C14H12N2O3 (space group P-1) / ML-r2SCAN+rVV10 / formation energy from the elements: -0.16 eV/atom